Predictions of a model fitted to DFT:

crystal; space group; theory; direct-transition absorption onset at α = 10 × 10⁴ cm⁻¹ [eV]
Rb3Ca8Sb2AsBr16; P1, #1; ML-r2SCAN+rVV10 shifted to the HSE06 gap; 2.48
Li2BiCo3O8; P-4, #81; ML-r2SCAN+U shifted to the HSE06 gap; 3.07
CsRb2NbSnTe5; P-1, #2; ML-r2SCAN+rVV10 shifted to the HSE06 gap; 2.00
MgSbF5; C2/c; ML-r2SCAN shifted to the HSE06 gap; 6.42